Estimates for ideal, clean interfaces

[surrogate r2SCAN+rVV10] Fm-3m ThN(111) on Fm-3m TaC(100): ideal work of separation (W_sep) = 2.81 J m⁻²